ML-DFT (r2SCAN) gives praseodymium oxytelluride (Pr₂O₂Te) (space group P3̄m1, trigonal) a vibrational free energy (1000 K) of -349 meV/atom.
ML-DFT (r2SCAN) predicts that Ca₃GaN₃ (space group P2₁/c, monoclinic) (300 K) has a frequency below which heat is carried (50%) of 59 cm-1.
ML-r2SCAN shifted to the HSE06 gap gives BaF₈La₂ (space group Cm, monoclinic) a birefringence at 589 nm of 0.016.
ML-r2SCAN+rVV10 gives Tl6Se3Te2 (space group R-3m) a highest phonon frequency of 149 cm-1.
ML-DFT (r2SCAN) gives P₄Pr₂YZr (space group P2/m, monoclinic) a states at Fermi level of 0.22 per eV per atom.
ML-r2SCAN shifted to the HSE06 gap+SOC predicts that Sr2NCl (space group R-3m) has a refractive index at 589 nm (along c) of 2.2.
ML-r2SCAN+rVV10 shifted to the HSE06 gap gives Hf₂K₂MnS₆ (space group C2/m, monoclinic) a direct absorption at 589 nm of 0 per μm.
ML-DFT (r2SCAN) predicts that RhTa₃Zr₂ (space group P6₃/mmc, hexagonal) has a least unscreened plasma energy over polarisations of 3.0 eV.